Output of a DFT surrogate for materials that may not exist:

melt-quenched amorphous Al0.57Si0.16Nb0.15W0.12O1.663N0.164 by ML-r2SCAN (remark: a learned potential made the glass) -> zero-frequency dielectric constant 9.6
Ga3Zr6C4(0001) surface (P-6m2, hexagonal) by ML-r2SCAN -> work function 4.36 eV